Estimates for ideal, clean interfaces

Cmcm ScSi(010) on Pm-3m Fe4N(100) by ML-estimated r²SCAN+rVV10 => work of separation per unit area 3.6 J/m2
Fm-3m ScSb(100) on R-3m PtCoO2(01-12) by ML-estimated r²SCAN+rVV10 => work of separation per unit area 2.2 J/m2
Cmcm Sr3Sn2O7(100) on R-3m LaCuO2(01-12) by ML-estimated r²SCAN+rVV10 => work of separation per unit area 0.9 J/m2
I4/mcm Cr5B3(001) on Pm-3m K3OI(100) by ML-estimated r²SCAN+rVV10 (remark: this method failed a lab check: work of separation) => work of separation per unit area 2.1 J/m2
P4/mmm CoPt(100) on P4/mcc NbTe4(100) by ML-estimated r²SCAN+rVV10 => work of separation per unit area 1.8 J/m2
ScPd3(110) [Pm-3m] on top of Mo3Si(110) [Pm-3n] by ML-estimated r²SCAN+rVV10 => work of separation per unit area 4.5 J/m2
Fe3O4(111) [Fd-3m] on top of Ge(110) [Fd-3m] by ML-estimated r²SCAN+rVV10 (remark: this method failed a lab check: work of separation) => work of separation per unit area 1.3 J/m2
HoTl(111) [Pm-3m] on top of WS2(0001) [P63/mmc] by ML-estimated r²SCAN+rVV10 (remark: this method failed a lab check: work of separation) => work of separation per unit area 1.2 J/m2